Crystal, Space group, Functional, Result
Ce3GdSi4Te12, #75, ML-r²SCAN and r²SCAN+rVV10, optical permittivity ε_opt 10
KRbNa2Li2P14, C2/c, ML-r2SCAN meta-GGA, high-frequency dielectric constant ε_∞ (r2SCAN) 5.1
Mg3AlInAs3P, P-1, ML-r2SCAN meta-GGA, high-frequency dielectric constant ε_∞ (r2SCAN) 9
Cs4V2Se7, C2/m, ML-HSE06 hybrid DFT, optical permittivity ε_opt 4.7
cupric pyrophosphate, #12, ML-HSE06 hybrid DFT, optical permittivity ε_opt 3.1
BiF8Nb, #36, ML-HSE06 hybrid DFT, optical permittivity ε_opt 2.6
KY3F10, Fm-3m, ML-HSE06 hybrid DFT, optical permittivity ε_opt 2.3
CuP2Se6Ti, #146, ML-r²SCAN and r²SCAN+rVV10, optical permittivity ε_opt 11
C6H10N4O8Se2Zn, P-1, ML-r²SCAN and r²SCAN+rVV10, optical permittivity ε_opt 2.9
C4Ca2HgMgO12, #148, ML-HSE06 hybrid DFT, optical permittivity ε_opt 2.9
Ge2O7Sb2, #92, ML-HSE06 hybrid DFT, optical permittivity ε_opt 3.8
C9H11CuNO3, #2, ML-r²SCAN and r²SCAN+rVV10, optical permittivity ε_opt 3.0